Estimated by a model fitted to DFT

formula & theory & remark & result \\
\hline
I4/mmm La2BiO2(101) on Fm-3m Al(100) & estimated r²SCAN+rVV10 & - & ideal work of separation (W$_{sep}$) 1.21 J m-2 \\
P-6m2 WC(10-10) on R32 Ni3S2(01-12) & estimated r²SCAN+rVV10 & - & ideal work of separation (W$_{sep}$) 3.55 J m-2 \\
delafossite PtCoO$_{2}$(01$\bar{1}$2)/hexagonal Zr(0001) & estimated r²SCAN+rVV10 & - & ideal work of separation (W$_{sep}$) 4.53 J m-2 \\
Fm-3m LaSb(100) on P4/mmm FePt(101) & estimated r²SCAN+rVV10 & - & ideal work of separation (W$_{sep}$) 2.17 J m-2 \\
hexagonal Ru(10$\bar{1}$1)/hexagonal Mg(10$\bar{1}$0) & estimated r²SCAN+rVV10 & - & ideal work of separation (W$_{sep}$) 3.05 J m-2 \\
orthorhombic MoO$_{3}$(100)/monoclinic ZrS$_{3}$(001) & estimated r²SCAN+rVV10 & - & ideal work of separation (W$_{sep}$) 0.21 J m-2 \\
tetragonal Pd$_{4}$S(100)/tetragonal KAgO(101) & estimated r²SCAN+rVV10 & this method failed a lab check: work of separation & ideal work of separation (W$_{sep}$) 1.17 J m-2 \\
Au(001) on MoC(10−11) (tungsten carbide structure) & estimated r²SCAN+rVV10 & this method has passed no lab check, and failed one on pairs that react & separation work 2.87 J m-2 \\
cubic RbBr(110)/rhombohedral KErTe$_{2}$(10$\bar{1}$4) & estimated r²SCAN+rVV10 & - & ideal work of separation (W$_{sep}$) 0.32 J m-2 \\
P63/mmc CaIn2P2(10-10) on Pm-3m RbAu(110) & estimated r²SCAN+rVV10 & - & ideal work of separation (W$_{sep}$) 0.69 J m-2 \\
P6/mmm ZrB2(10-11) on P63/mmc Re(10-10) & estimated r²SCAN+rVV10 & - & ideal work of separation (W$_{sep}$) 5.21 J m-2 \\
NiAl(110)/Nb-terminated NbB$_{2}$(0001) & estimated r²SCAN+rVV10 & this method has passed no lab check, and failed one on pairs that react & separation work 4.45 J m-2 \\